Neural-network predictions for known or invented materials (not simulated directly)

Compound & Symmetry & Method & Remark & Result \\
\hline
Sb2Ni3In5 & Cmc21, orthorhombic & ML-r2SCAN & - & Drude plasma energy (maximum over directions) 4.30 eV \\
Sr2Au6Si3 & P-62m, hexagonal & ML-r2SCAN & - & width of the energy range where the principal components of Re ε differ in sign 0.000 eV \\
Al0.75Ga0.25Sb/Zn0.4375Cd0.5625S0.6875Te0.3125 on InP(001) & - & ML-HSE06 + SOC & - & estimated band gap Eg of Zn0.4375Cd0.5625S0.6875Te0.3125 1.55 eV \\
Y2MnRh & R3m & ML-r²SCAN+rVV10 & - & degree of spin polarization of the current 13 % \\
Pb2H5N3OSe & P21/c, monoclinic & ML-r²SCAN+rVV10 shifted to the HSE06 gap & - & Vd 8.5 \\
Pt7SnSi2 & I4/mmm, tetragonal & ML-r2SCAN & - & mean acoustic wave velocity 2.33 km/s \\
Ni2Ge3O8 & P4332, cubic & ML-DD-r²SCANH with spin-orbit coupling & - & excess of the smallest direct bandgap over the fundamental bandgap at the DD-r2SCANH level 0.031 eV \\
Li3Sb(100) contacted by TiIr3(110) & - & ML-r²SCAN+rVV10 with HSE06 band edges & this method failed a lab check & hole Schottky barrier 0.38 eV \\
film of rhombohedral LaAlO3(0001) on cubic LaAlO3(110) & - & ML-r²SCAN+rVV10 with HSE06 band edges & - & barrier height for electrons going from the substrate to the film 0.19 eV \\
film of CsF(110) on Ag5SbS4(010) & - & ML-r²SCAN+rVV10 & - & minimum interfacial distance 2.66 Å \\
Cr2(OH)3Cl3 & Fdd2, orthorhombic & ML-r2SCAN & - & zero-point energy correction 123 meV/atom \\
Bi2CrSbS6 & P21/c, monoclinic & ML-r2SCAN & - & mean energy of the longitudinal polar phonons 25.3 meV \\
V2Ir2Rh18Au3 & P1, triclinic & ML-r2SCAN & - & lowest of the three principal unscreened plasma energies 3.55 eV \\
U2Cu4As5 & I4/mmm & ML-r2SCAN & - & density of states at the Fermi level with spin-orbit coupling 0.431 per eV per atom \\
Cu6Mn9O20 & C2/m, monoclinic & ML-r2SCAN & - & ΔEf with SOC -1.57 eV per atom \\
CoSi2Pt & P4/mmm & ML-r2SCAN & - & interband ε2 at 0.5 eV 22.0 \\